Approximate values from a learned model for known or invented materials (not calculations)

ML-r2SCAN + spin-orbit coupling predicts that ZnIn₂F₈ (I4̄) has a valence-band spin-splitting constant of 0.0615 eV Å.
ML-r2SCAN + spin-orbit coupling predicts that C8H15FN6O4Pd (P-1) has a valence-band spin-splitting constant of 0.0000 eV Å.
ML-r2SCAN + spin-orbit coupling predicts that Mg₅Co₃Rh₃Se₂S₁₂ (Imma) has a valence-band spin-splitting constant of 0.0000 eV Å.
ML-r2SCAN + spin-orbit coupling gives K3Li2CoO4 (P21/c) a valence-band spin-splitting constant of 0.0000 eV Å.